Learned estimates of DFT results (not first-principles results).

orthorhombic Bi2TeO6(010) contacted by cubic LuIr2(111) by ML-r²SCAN+rVV10 with HSE06 band edges (remark: this method failed a lab check) => electron barrier 0.27 eV
As2LaPSi in P21, monoclinic, vacancy on the La sublattice by ML-HSE06 hybrid DFT (remark: further charges may be stable) => transition level above valence band (0/-1) 0.16 eV
In3IrNiZr in Pm, monoclinic by ML-r2SCAN meta-GGA => estimated band gap 0.00 eV
GeMg2S4Tl in I-42m, tetragonal by ML-r²SCAN+rVV10 => plasma frequency 1.93 eV
Ni5SeZn2 in I4/mmm, tetragonal, (114) slab by ML-RPBE => adsorption energy of OH by RPBE 0.12 eV
Ag2LaNi2Sn2 in R-3m, rhombohedral by ML-r2SCAN meta-GGA => formation energy -0.30 eV/atom
HgSc8As4Se6 in Cmcm by ML-r2SCAN meta-GGA => shear modulus 37.4 GPa
amorphous Ti0.71Lu0.29Ox by ML-r²SCAN+rVV10 (remark: a learned potential made the glass) => formation energy -3.47 eV/atom
Au2Ba6PtS in R3, rhombohedral by ML-GGA-PBEsol => resistivity at 300 K 99 μΩ cm
ordered Cd0.5Hg0.5Se in Pmn21, orthorhombic by ML-r2SCAN meta-GGA => electron effective mass 0.052 m_e
Hf2GeSi in P21/m, Ge migration by the vacancy mechanism, path: the easiest by ML-r²SCAN on a learned potential's paths => migration barrier 0.91 eV
O2Ti in C2/m, monoclinic, Cl dopant on an O site, growth conditions most conducive to defect formation by ML-r²SCAN with HSE06 band edges (remark: further charges may be stable) => formation energy with Fermi level in mid gap -0.13 eV